Task: estimate the ML-r²SCAN+rVV10 with HSE06 band edges result for a tetragonal LaOBr(001)/cubic BAs(110) heterostructure.
Answer: conduction offset (film less substrate) 1.07 eV

Q: What does ML-r²SCAN+rVV10 with HSE06 band edges give for a cubic PbS(100)/orthorhombic LaOS(110) heterostructure?
A: The conduction offset (film less substrate) is -2.03 eV.

Q: What does ML-r²SCAN+rVV10 with HSE06 band edges give for a SiO₂(101) [I4̄2d]/L-Mg₂NF(100) heterostructure?
A: The conduction offset (film less substrate) is 0.83 eV.

Task: estimate the ML-r²SCAN+rVV10 with HSE06 band edges result for a β-PbF₂(111)/rhombohedral NiCl₂(0001) heterostructure.
Answer: conduction offset (film less substrate) 1.94 eV

Q: What does ML-r²SCAN+rVV10 with HSE06 band edges give for an orthorhombic RuGa₂(111)/cubic GaAs(110) heterostructure?
A: The conduction offset (film less substrate) is 0.08 eV.

Task: estimate the ML-r²SCAN+rVV10 with HSE06 band edges result for an orthorhombic Au₂O₃(010)/rhombohedral Cs₂S(101̄4) heterostructure, fit 3.
Answer: conduction offset (film less substrate) -0.84 eV

Task: estimate the ML-r²SCAN+rVV10 with HSE06 band edges result for an α-BiTaO₄(010)/tetragonal Ca₃BN₃(110) heterostructure.
Answer: conduction offset (film less substrate) 0.03 eV

Task: estimate the ML-r²SCAN+rVV10 with HSE06 band edges result for a cubic BeS(110)/tetragonal AgGaSe₂(101) heterostructure.
Answer: conduction offset (film less substrate) 1.36 eV